Surrogate-model predictions

ZrIr3 (100) (Pm-3m) with an IrO2 (101) (P4_2/mnm) overlayer; ML-predicted r2SCAN+rVV10; work of separation per unit area: 4.37 J/m²
film of Pt (111) on ZrO2 (101) (tetragonal zirconia structure); ML-predicted r2SCAN+rVV10 (remark: this method failed a lab check: a work of adhesion's change between two substrates); interface separation energy: 1.29 J/m²
I41/a CaZnF4(001) on I222 Ag2BaSnSe4(001); ML-predicted r2SCAN+rVV10; work of separation per unit area: 0.5 J/m²
P6/mmm YGa2(10-11) on Pm-3m NiAl(110); ML-predicted r2SCAN+rVV10; work of separation per unit area: 2.46 J/m²
Ce(111) on MoO3(100) (molybdite structure); ML-predicted r2SCAN+rVV10 (remark: this method failed a lab check: a work of adhesion's change between two substrates); interface separation energy: 4.77 J/m²
BaF2 (111) (Fm-3m) with a WC (10-11) (P-6m2) overlayer; ML-predicted r2SCAN+rVV10 (remark: this method failed a lab check: work of separation); work of separation per unit area: 1.07 J/m²
YCuS2 (100) (Pnma) with an YbSi2 (10-11) (P6/mmm) overlayer; ML-predicted r2SCAN+rVV10 (remark: this method failed a lab check: work of separation); work of separation per unit area: 0.72 J/m²
LuMg (100) (Pm-3m) with a Hf (0001) (P6_3/mmc) overlayer; ML-predicted r2SCAN+rVV10; work of separation per unit area: 2.91 J/m²
Mg2SiO4 (100) (Pnma) with a Lu (0001) (P6_3/mmc) overlayer; ML-predicted r2SCAN+rVV10 (remark: this method failed a lab check: work of separation); work of separation per unit area: 1.49 J/m²
YGe (001) (Cmcm) with a Cu3Al (021) (Pmmn) overlayer; ML-predicted r2SCAN+rVV10; work of separation per unit area: 2.16 J/m²
InP (110) (F-43m) with a HfO2 (110) (Fm-3m) overlayer; ML-predicted r2SCAN+rVV10; work of separation per unit area: 0.77 J/m²
Bi12GeO20 (100) (I23) with a Bi4Ge3O12 (100) (I-43d) overlayer; ML-predicted r2SCAN+rVV10; work of separation per unit area: 1.04 J/m²
I4/mcm Ir3Si(001) on C2/m TaSb2(10-1); ML-predicted r2SCAN+rVV10; work of separation per unit area: 2.79 J/m²
Immm V3B4(001) on R-3m Sb2Te2Se(0001); ML-predicted r2SCAN+rVV10 (remark: this method failed a lab check: work of separation); work of separation per unit area: 1.86 J/m²
I41md NbAs(101) on Cmcm VB(111); ML-predicted r2SCAN+rVV10; work of separation per unit area: 3.49 J/m²
Cr3C (011) (Pnma) with a NiSb2 (010) (Pnnm) overlayer; ML-predicted r2SCAN+rVV10; work of separation per unit area: 3.07 J/m²
NbAs (001) (I4_1md) with a Ti3Ge (110) (I-4) overlayer; ML-predicted r2SCAN+rVV10; work of separation per unit area: 4.96 J/m²
Nb (110) (Im-3m) with a RuO2 (110) (P4_2/mnm) overlayer; ML-predicted r2SCAN+rVV10; work of separation per unit area: 4.74 J/m²
Ni (110) (Fm-3m) with an Al (110) (Fm-3m) overlayer; ML-predicted r2SCAN+rVV10; work of separation per unit area: 4.51 J/m²
LaLuO3 (001) (Pnma) with a SrNbO3 (100) (Pnma) overlayer; ML-predicted r2SCAN+rVV10 (remark: this method failed a lab check: work of separation); work of separation per unit area: 2.85 J/m²
AlAs (110) (F-43m) with a LiRhO2 (10-14) (R-3m) overlayer; ML-predicted r2SCAN+rVV10; work of separation per unit area: 2.06 J/m²
I-42m V3S(110) on P42/mnm ZnF2(100); ML-predicted r2SCAN+rVV10 (remark: this method failed a lab check: work of separation); work of separation per unit area: 1.38 J/m²
NiB (111) (Cmcm) with a ZrMo2 (110) (Fd-3m) overlayer; ML-predicted r2SCAN+rVV10; work of separation per unit area: 4.42 J/m²
PbI2 (0001) (P6_3mc) [4H polytype] with a TiIr3 (111) (Pm-3m) overlayer; ML-predicted r2SCAN+rVV10 (remark: this method failed a lab check: work of separation); work of separation per unit area: 0.69 J/m²